Neural-network predictions (not first-principles results).

Task: estimate the ML-HSE06 hybrid DFT result for a Te_N center in GeSb2B6N6Te (space group P3) (remark: further charges may be stable).
Answer: (1-/0) defect level above the top of the valence band 1.2 eV

Task: estimate the ML-r2SCAN+rVV10 result for amorphous Zn54Mg46 oxide (remark: a learned potential made the glass).
Answer: Young's modulus of elasticity 102 GPa

Task: estimate the ML-r2SCAN+rVV10 result for the (111) face of Ga8MnAs7S31F (space group P1).
Answer: surface energy σ 0.4 J m⁻²

Task: estimate the ML-r2SCAN with hybrid band edges result for a Ta0.6Ho0.4O2.1 gate dielectric on Si3Ge (remark: a learned potential made the glass; this method failed a lab check; 4f levels left out).
Answer: conduction-band offset (Ta0.6Ho0.4O2.1 minus Si3Ge) 1.3 eV

Task: estimate the ML-r2SCAN+rVV10 result for a-Zn0.31Si0.3Ga0.21La0.18O1.5 (remark: a learned potential made the glass).
Answer: ρ 4.6 g/cm^3

Q: What does ML-r2SCAN meta-GGA give for the (211) face of NaGaTeS (space group I2_12_12_1)?
A: The surface energy σ is 0.4 J m⁻².

Q: What does ML-r2SCAN meta-GGA give for the (100) surface of W2Si3O12 (space group Pbcn)?
A: The surface energy σ is 1.0 J m⁻².

Q: What does ML-r2SCAN meta-GGA give for La4Pr4Ni6PdAu (space group R-3m)?
A: The bulk modulus is 61 GPa.

Task: estimate the ML-r2SCAN+rVV10 result for Cd(0001) on PbF2(110) (remark: this method failed a lab check).
Answer: separation work 0.4 J m⁻²

Q: What does ML-r2SCAN meta-GGA give for La5YSr2 (space group I4/mmm)?
A: The predicted band gap is 0.0 eV.

Q: What does ML-r2SCAN meta-GGA give for Li2CuVS4 (space group P-42m)?
A: The electron effective mass is 4 m_0.

Q: What does ML-r2SCAN+rVV10 give for amorphous Sn51Ta49 oxide (remark: a learned potential made the glass)?
A: The ρ is 7.2 g/cm^3.

Q: What does ML-HSE06 + SOC give for the In0.125Ga0.875As0.8125P0.1875/InAlP (In fraction 0.0625) interface, (110) orientation, at the in-plane lattice constant of GaAs (remark: this method failed a lab check)?
A: The conduction-band offset (In0.0625Al0.9375P minus In0.125Ga0.875As0.8125P0.1875) is -0.1 eV.

Q: What does ML-r2SCAN+rVV10 with HSE06 band edges give for Fm-3m SrCl2(110) on P63/mmc NdTeF(10-10), fit 2 (remark: 4f levels left out)?
A: The valence-band offset (SrCl2 minus NdTeF) is -2.7 eV.

Q: What does ML-HSE06 hybrid DFT give for Cs4NH (space group Pmmm)?
A: The E_f is 0.0 eV/atom.

Q: What does an ML model of a dielectric-dependent hybrid + SOC give for β-Al0.25In0.5Ga1.25O3/β-Al1.5In0.5O3 on β-Ga2O3(010) (remark: this method failed a lab check)?
A: The valence-band offset (β-Al0.25In0.5Ga1.25O3 minus β-Al1.5In0.5O3) is 0.4 eV.

Task: estimate the ML-r2SCAN meta-GGA result for Ho2Co2Sb (space group Immm).
Answer: E_f -0.5 eV/atom

Task: estimate the ML-r2SCAN meta-GGA result for one germanium and one silicon atom with their lattice sites swapped in ordered Ge0.75Si0.25O2 (space group P3_221) (charge: 0).
Answer: ΔE for site exchange of a nearby atom pair 0.0 eV

Q: What does ML-r2SCAN meta-GGA give for one magnesium and one sodium atom with their lattice sites swapped in Na2Mg3Te4 (space group Pm) (charge: 0)?
A: The ΔE for site exchange of a nearby atom pair is 0.6 eV.

Q: What does ML-r2SCAN+rVV10 give for two-layer MgB2Te6 (remark: this method failed a lab check)?
A: The work of adhesion (Wad) is 0.29 J m⁻².

Q: What does ML-r2SCAN meta-GGA give for the (170) face of Pt3GeC (space group Cmcm)?
A: The vacuum work function is 5.1 eV.

Q: What does ML-r2SCAN meta-GGA give for one aluminum and one gold atom with their lattice sites swapped in Hf2Au8Al (space group Immm) (charge: 0)?
A: The ΔE for site exchange of a nearby atom pair is 0.5 eV.

Task: estimate the ML-r2SCAN meta-GGA result for the (0001) face of SrSb4O11 (space group P6_322).
Answer: surface energy σ 1.3 J m⁻²

Task: estimate the ML-r2SCAN meta-GGA result for the HfO2–largely disordered Zr3Tc interface, interfacial oxygen 4.5 nm⁻² (remark: a learned potential made the glass).
Answer: unrelaxed work of separation 3.7 J m⁻²

Task: estimate the ML-r2SCAN meta-GGA result for Y16Mn3NbOs5N15 (space group Pmmn).
Answer: E_f -1.4 eV/atom

Q: What does ML-r2SCAN meta-GGA give for the SiO2–Tc3Pt interface (remark: a learned potential made the glass; this method failed a lab check)?
A: The effective work function of the metal on the dielectric is 4.4 eV.

Q: What does ML-HSE06 hybrid DFT give for amorphous Se66Al24Ti10 oxide (remark: a learned potential made the glass)?
A: The predicted electronic band gap taking tail states into account is 4.3 eV.

Task: estimate the ML-r2SCAN+rVV10 result for bilayer CaTe (remark: this method failed a lab check).
Answer: work of adhesion (Wad) 0.28 J m⁻²

Q: What does ML-r2SCAN+rVV10 give for RbSrTaTe2S2 (space group P2_1/m)?
A: The Tr(κL)/3 of the isotopically pure material at room temperature (BTE, r2SCAN functional) is 0.5 W/m-K.

Task: estimate the ML-HSE06 hybrid DFT result for a Cl_S center in AgNiSbS3 (space group P2_12_12_1) (remark: further charges may be stable).
Answer: (0/1+) defect level above the top of the valence band 0.8 eV

Task: estimate the ML-r2SCAN meta-GGA result for the (101) face of AlGaW2N6 (space group Pnma).
Answer: surface energy σ 1.0 J m⁻²

Q: What does ML-r2SCAN+rVV10 give for MgAsSe2Br (space group C2/m)?
A: The predicted band gap is 1.3 eV.